Machine-learning estimates, not calculations

Task: estimate the ML-predicted r²SCAN+rVV10 result for tetragonal Y₂BiO₂(101) deposited on orthorhombic HfGeTe₄(010) (remark: this method failed a lab check: work of separation).
Answer: interfacial work of separation 0.8 J m-2